ML estimates for materials that may not exist

formula  space group  method  Fermi-surface rms average of vF [×10⁵ m/s]
NiPd12Pt3  P4/mmm  ML-r2SCAN meta-GGA  3.44
Ca3YbNi3Ge6Au2  Cmc21  ML-r2SCAN meta-GGA  4.09
ScI2Ru3  P4/mmm, #123  ML-r2SCAN meta-GGA  3.80
Zr4CoRh4W3  F-43m, #216  ML-r2SCAN meta-GGA  2.45